# ML estimates for materials that may not exist

crystal  symmetry  theory  heat of formation [eV per atom]
B4In2O15Si3  P2_1/m, no. 11  ML-HSEsol  -2.52
BaMg3Cd8Te12  P1  ML-HSEsol  -0.75